{"compound": "rhombohedral zinc aluminate", "space_group": "#148", "system": "(01-12) slab", "method": "ML-DFT (r2SCAN)", "ionization energy [eV]": 6.36}
{"compound": "tetragonal NaScSi", "space_group": "#129", "system": "(001) slab", "method": "ML-DFT (r2SCAN)", "ionization energy [eV]": 2.63}
{"compound": "monoclinic SrLiPb3Cl9", "space_group": "#13", "system": "(001) slab", "method": "ML-DFT (r2SCAN)", "ionization energy [eV]": 7.18}
{"compound": "cubic Cs2HgPbBr6", "space_group": "#225", "system": "(210) slab", "method": "ML-DFT (r2SCAN)", "ionization energy [eV]": 5.99}